Properties predicted by machine learning for materials that may not exist (not simulated directly):

Task: estimate the ML-r2SCAN result for the (106) surface plane of ZnAg2Sc3 [P4/mmm, No. 123].
Answer: workfunction 3.62 eV

Task: estimate the ML-r2SCAN result for the (10-12) surface plane of AlW2Ti2ZrC4 [P63/mmc, No. 194].
Answer: workfunction 3.97 eV

Q: What does ML-r2SCAN give for the (21-30) surface of CaCd3Al2 [P6/mmm]?
A: The workfunction is 3.71 eV.

Q: What does ML-r2SCAN give for the (01-15) surface of La2Rh3Au [R-3m]?
A: The workfunction is 3.23 eV.

Q: What does ML-r2SCAN+rVV10 give for the (001) surface of NdAg3As [Cmme]?
A: The workfunction is 4.02 eV.

Task: estimate the ML-r2SCAN result for the (211) surface of Sc2TcAg [Fm-3m].
Answer: workfunction 3.43 eV

Q: What does ML-r2SCAN+rVV10 give for the (311) surface of SiSe [Fm-3m]?
A: The workfunction is 4.34 eV.

Task: estimate the ML-r2SCAN+rVV10 result for the (011) surface plane of SnAlSr2Se5 [Cmc21, No. 36].
Answer: workfunction 4.88 eV

Task: estimate the ML-r2SCAN result for the (102) surface plane of Zn5PtRh4 [P4/mmm, No. 123].
Answer: workfunction 4.73 eV

Q: What does ML-r2SCAN give for the (01-12) surface plane of W3TaZr2 [R-3m, No. 166]?
A: The workfunction is 3.82 eV.

Task: estimate the ML-r2SCAN result for the (01-12) surface plane of NbTaN3 [R-3, No. 148].
Answer: workfunction 3.64 eV

Q: What does ML-r2SCAN give for the (0001) surface plane of Zr3GeCN [P-3m1, No. 164]?
A: The workfunction is 4.69 eV.

Q: What does ML-r2SCAN+rVV10 give for the (01-11) surface plane of Ga4SbPbS10 [P3m1, No. 156]?
A: The workfunction is 5.67 eV.

Task: estimate the ML-r2SCAN+rVV10 result for the (023) surface plane of Sc4AsO2 [Cmcm, No. 63].
Answer: workfunction 3.29 eV

Task: estimate the ML-r2SCAN result for the (321) surface plane of GaTc2Ti [Im-3m, No. 229].
Answer: workfunction 4.19 eV

Task: estimate the ML-r2SCAN result for the (031) surface plane of ZnPtHf [Pnma, No. 62].
Answer: workfunction 4.13 eV